1. orthorhombic PdFe4V (Cmmm): ML-DFT (r2SCAN) ħω_p 4.5 eV
2. amorphous GeAsSb (atomic ratio Ge:As:Sb = 29:48:23): ML-r2SCAN+rVV10 (remark: a learned potential made the glass) elastic modulus 40 GPa
3. Pnma Ni2Si(100) on P212121 As2O5(101): ML-r2SCAN+rVV10 (remark: this method failed a lab check) ideal work of separation 2.1 J m-2
4. cubic YH2 (111) contact to cubic GaN (110): ML-r2SCAN+rVV10 with HSE06 band edges (remark: this method failed a lab check) electron injection barrier 0.7 eV
5. orthorhombic SnAg2BaSe4 (I222): ML-DFT (r2SCAN) compression modulus 34 GPa
6. orthorhombic Si2GeTe4Pb9Se8 (Ama2): ML-DFT (r2SCAN) average linear thermal expansion coefficient at 300 K 18 ppm/°C
7. amorphous Te33Nb29Ge21Si17 oxide: ML-r2SCAN with HSE06's shift (remark: a learned potential made the glass; this method failed a lab check) estimated Tauc bandgap E_g 4.0 eV
8. tetragonal lead bismuth oxybromide (PbBiO2Br) (I4mm): ML-DFT (r2SCAN) static relative permittivity 47
9. CrMn4O12 (P-1): ML-r2SCAN+U (remark: without LO-TO splitting) highest phonon wavenumber at q = 0 (without LO–TO splitting) 828 1/cm
10. trigonal HfTe2 (0001) contact to cubic SrTe (100): ML-r2SCAN+rVV10 with HSE06 band edges (remark: this method failed a lab check) electron injection barrier 2.1 eV
11. monoclinic CrYb2Na3O6 (C2/m): ML-r2SCAN+U and HSE06 static relative permittivity 11
12. amorphous AsSeS (atomic ratio As:Se:S = 9:31:60): ML-r2SCAN+rVV10 (remark: a learned potential made the glass) elastic modulus 11 GPa
13. monoclinic C4H10MgN6OS2 (P2/c): ML-r2SCAN+rVV10 effective hole mass 6 mₑ
14. orthorhombic tungsten trioxide (WO3) (Pnma), (100) facet, from the bulk band edges: ML-hybrid DFT (HSE06) ionisation energy 9.5 eV
15. rhombohedral PtNiBi2O6 (R3): ML-r2SCAN+U compression modulus 120 GPa
16. triclinic Co2In2Ca2Si3O14 (P-1): ML-DFT (r2SCAN) (remark: without LO-TO splitting) highest phonon wavenumber at q = 0 (without LO–TO splitting) 1018 1/cm
17. Rh host with In solute at T = 750 K: ML-DFT (r2SCAN) Gibbs free energy of grain boundary segregation -0.5 eV
18. monoclinic ordered Rb2Mo0.125W0.875O2F4 (P2/c): ML-r2SCAN+U CBM effective mass 30 mₑ
19. monoclinic manganese pyrovanadate (Mn2V2O7) (C2/m): ML-r2SCAN+U compression modulus 103 GPa
20. VB2 on CdTe(001): ML-DFT (r2SCAN) specific interfacial energy 1.8 J m-2
21. amorphous SiC:H (57 at.% Si, 36 at.% C and 7 at.% H, density 2.565 g/cm³): ML-r2SCAN+rVV10 (remark: a learned potential made the glass) formation energy 0.2 eV per atom
22. Ag2GaAlO4 (P-3m1), Ge on Al's site: ML-r2SCAN with HSE06 band edges (remark: further charges may be stable) (0/−) level relative to the valence band maximum 2.7 eV
23. Cs3Na3Cd12Te13Se2 (P1): ML-r2SCAN+rVV10 shear elastic modulus 10 GPa
24. monoclinic NiLa2PN (P2_1/m): ML-DFT-PBEsol compression modulus 103 GPa
25. monoclinic ReMg16As7N24 (10-1) surface (Pm), from the bulk band edges: ML-DFT (r2SCAN) ionisation energy 3.7 eV
26. Pm-3m LaMg(100) on F-43m CdTe(110): ML-r2SCAN+rVV10 with HSE06 band edges (remark: this method failed a lab check) electron injection barrier 0.1 eV
27. Y3ScO6 (R-3), at 300 K: ML-DFT (r2SCAN) κ_lat without phonon-isotope scattering 12 W m⁻¹ K⁻¹
28. BaV3Mo2S2O18 (P-1): ML-r2SCAN+U and HSE06 static relative permittivity 12
29. hexagonal zirconium (Zr) (P6/mmm), dilute Ba dopant: ML-DFT (r2SCAN) heat of solution with respect to the pure elemental solute 2.4 eV
30. Sr2AlSnGe2O9F (P1): ML-hybrid DFT (HSE06) estimated energy gap 4.9 eV
31. Si0.125Ge0.875/Si0.75Ge0.25 on Ge(001): ML-HSE06+SOC (remark: this method failed a lab check) band offset CBM(second layer) − CBM(first layer) -0.6 eV
32. amorphous GaSbTeSe (atomic ratio Ga:Sb:Te:Se = 14:15:65:6): ML-hybrid DFT (HSE06) (remark: a learned potential made the glass) estimated gap without tail states 1.3 eV